# Output of a DFT surrogate for known or invented materials (not simulated directly)

[ML-r²SCAN] SnBi₁₂O₂₀ (I23), Bi_Sn + Sn_Bi antisite pair, charge: 0: energy to exchange two nearby atoms = 1.1 eV
[ML-r2SCAN with hybrid band edges] amorphous Pr0.7Zr0.3O1N0.43 on InGaAs2 (remark: a learned potential made the glass; this method failed a lab check; 4f levels left out): electron barrier = 2.0 eV
[ML-r²SCAN] RhIn₃Zn₈NbCa₃ (R3m): plasma frequency = 3.1 eV
[ML-r²SCAN] C₂₈H₂₄O₄S₄ (110) (P1̄): ionization potential = 5.3 eV